# Neural-network predictions for real and hypothetical materials (not calculations)

ML-r2SCAN run on Lu₂TlF₇ in Cmmm, #65 finished: effective mass of electrons = 0.96 m₀
ML-r2SCAN run on YLuCl₆ in Fdd2, #43 finished: effective mass of electrons = 2.46 m₀
ML-r²SCAN+rVV10 run on Te3H4S in Pmna finished: effective mass of electrons = 0.44 m₀
ML-r²SCAN+rVV10 run on TiRb₂O₂S in C2/c, #15 finished: effective mass of electrons = 2.05 m₀
ML-r2SCAN run on MoPtO₅ in P2₁/c, #14 finished: effective mass of electrons = 0.76 m₀
ML-r2SCAN run on BNb3(PO4)6 in R3 finished: effective mass of electrons = 8.2 m₀
ML-r²SCAN+rVV10 run on Ag₂CsFrPoTe in R3c, #161 finished: effective mass of electrons = 0.198 m₀
ML-r²SCAN+rVV10 run on C₂H₆IF₃OS in P2₁/c, #14 finished: effective mass of electrons = 4.3 m₀
ML-r2SCAN run on MoK₂O₄ in I4/mmm, #139 finished: effective mass of electrons = 0.60 m₀
ML-r2SCAN run on NaNb4O9(AsO4) in Cmcm finished: effective mass of electrons = 0.99 m₀
ML-r²SCAN+rVV10 run on LuNaCs₂Cl₆ in Fm-3m, #225 finished: effective mass of electrons = 1.29 m₀
ML-r2SCAN run on Ag₂CoSiTe₂S₂ in C2, #5 finished: effective mass of electrons = 2.72 m₀
ML-r²SCAN+rVV10 run on Zn₃Rb₂SiP₄ in C222, #21 finished: effective mass of electrons = 0.31 m₀
ML-r²SCAN+rVV10 run on C15H16Cl4S2Sn in C2/c finished: effective mass of electrons = 2.68 m₀
ML-r²SCAN+rVV10 run on Cs5SiP3 in Pnma finished: effective mass of electrons = 1.63 m₀
ML-r2SCAN run on Sr₃Rb₂K₄H₁₂ in Cc, #9 finished: effective mass of electrons = 1.07 m₀